Estimates, from a fitted model

For each compound: ML-estimated band gap [eV]; ML-estimated atomic volume [Å³]
Na3Ca3BP4 1.96, 23.3
GaSb4S8 1.71, 24.2
Zn3As0.12P1.88 1.34, 18.71
Bi3In2Tm2IO10 2.56, 15.92
CaReH9 3.81, 9.06
Mn3Yb2Li2O10 1.64, 10.00
BaMn0.9Pd2.1O4 1.09, 14.18
Ga2Ge3Li4Se7 2.09, 22.8
AlSr3Te5 1.54, 33.4
Ga1.1B0.9Se3 2.47, 22.2
HGdP2O6 6.55, 12.59
La0.89Sr0.11CoO3 0.64, 11.29
CuGeC4N4 4.13, 19.07
K2.98Na0.02Hg2In3Te8 1.38, 34.4
Lu1.88In0.12CdS4 2.52, 23.9
BaLi1.7Ag0.3SnSe4 [#121] 1.87, 26.5
Cs4SnCl6 4.10, 37.5
HgLi2Te4Ge 0.70, 29.7
Rb0.95Cs0.05CdB3O6 4.09, 13.30
Tl2SeCl6 2.52, 27.1
Cu0.05Ca0.95Se 3.55, 25.8
AgReS4 1.21, 19.81
Lu3TbS6 2.17, 22.4
In2CaTe2O2 1.68, 23.7
Zn3Na2Te4 2.22, 28.2
SiB 1.36, 11.55
Hg0.96Ba0.04AsS 1.46, 24.0
Cu1.9Li0.1ZnSnS4 1.49, 20.0
Li2Ge5.76Ga0.24O13 [#12] 5.20, 11.56
BClO [#148] 7.73, 18.83
B7Cl11O5 6.87, 21.5
Al4SnTe7 1.84, 32.4